Machine-learning estimates for real and hypothetical materials

Calculations on Pb(001) on WO3(001) (monoclinic tungsten trioxide structure) with ML-r²SCAN+rVV10 (remark: this method failed a lab check) yield a work of separation of 0.6 J/m².
With ML-r²SCAN+rVV10, we obtain for Ag8Bi3B2P3Se16 [P-1, No. 2] a bulk modulus of 35 GPa.
With ML-r²SCAN+rVV10 with HSE06 band edges, we obtain for monolayer α-In2Se3 (tetrahedral In down) in contact with Sb(0001) (remark: this method failed a lab check) an electron barrier of 0.4 eV.
With ML-r²SCAN+rVV10, we obtain for two-layer PtC2N2Se2 (remark: this method failed a lab check) a work of separation of 0.25 J/m².
With ML-r²SCAN+rVV10, we obtain for the (201) surface of Hf2Sn intermetallic [Pnma, No. 62] a work function of 4.1 eV.
Calculations on the (100) surface of copper tantalum sulfide (CuTa2S4) [Pmc2_1, No. 26] with ML-RPBE yield an adsorption energy of H by RPBE of 0.0 eV.
Calculations on Cu3Sc2(AsO4)4 [P21/c] with ML-r²SCAN and HSE06 yield an electronic permittivity of 3.4.
With ML-r2SCAN meta-GGA, we obtain for PtSn2 on a BAs(001) substrate an interface energy of 0.7 J/m².
Calculations on amorphous Hf84Mg16 oxynitride with 90% N with ML-r²SCAN+rVV10 (remark: a learned potential made the glass) yield a formation energy of -1.9 eV/atom.
With ML-HSE06 hybrid DFT, we obtain for NaBi2(SeO3)F5 [P21/c] an estimated band gap of 5.1 eV.
Calculations on the (010) surface of Y5Zn4 intermetallic [C2/m, No. 12] with ML-r2SCAN meta-GGA yield a work function of 3.4 eV.
Calculations on the junction between HgZnSe (12.5% Hg) and GaAs, strained to MgS (001) with ML-HSE06 + SOC (remark: this method failed a lab check) yield an electron barrier from the first layer into the second of 0.2 eV.
With ML-r²SCAN+rVV10, we obtain for a-B2O3 (2.273 g/cm3) (remark: a learned potential made the glass) a Young's modulus of 76 GPa.
With ML-r²SCAN+rVV10, we obtain for rubidium praseodymium selenide (RbPrSe4) [P4/nbm, No. 125] (calculated at 300 K) an isotopically pure lattice thermal conductivity of 1.6 W/(m K).
With an ML model of a dielectric-dependent hybrid + SOC, we obtain for the junction between β-Al0.5In0.5GaO3 and β-Ga2O3, strained to β-Al0.25Ga1.75O3 (−201) (remark: this method failed a lab check) an electron barrier from the first layer into the second of -0.1 eV.
With ML-r2SCAN meta-GGA, we obtain for the (112) surface of calcium rhodium platinum antimonide (Ca2RhPt3Sb4) [P-4m2, No. 115] a work function of 4.2 eV.
Calculations on an amorphous SiO2/HfO2 stack with an oxide layer whose cations are 75% zirconium and 25% molybdenum with ML-r2SCAN meta-GGA (remark: a learned potential made the glass; this method failed a lab check; the HfO2 is largely crystalline) yield a threshold shift of -0.14 V.
Calculations on Al in dilute solid solution in bcc Ca with ML-r2SCAN meta-GGA yield a heat of solution from its element of 0.0 eV.
With ML-r²SCAN+rVV10 with HSE06 band edges, we obtain for Im-3m V(110) on Cmcm InBr(010), fit 2 (remark: this method failed a lab check) an electron barrier of 0.4 eV.
With ML-r²SCAN+rVV10 with HSE06 band edges, we obtain for P63/mmc Mo2GaC(0001) on F-43m InP(110) (remark: this method failed a lab check) an electron barrier of 0.2 eV.
With ML-r²SCAN+rVV10, averaged at 300 K, we obtain for ordered Ba2Si0.25Ge0.75O4 [Pnma, No. 62] a mean hole mass of 8 mₑ.
With ML-HSE06 + SOC, we obtain for Si0.75Ge0.125Sn0.125/Si0.8125Ge0.1875 on Si0.5Ge0.5(001) (remark: this method failed a lab check) an electron barrier from the first layer into the second of -0.2 eV.
Calculations on CoTeCuIn [Pmmm] with ML-r2SCAN meta-GGA yield a plasma frequency of 3.3 eV.
With ML-HSE06 hybrid DFT, we obtain for niobium replacing tin in CaSnGeO5 [C2/c, No. 15] (remark: further charges may be stable) a transition level above valence band (+1/0) of 3.8 eV.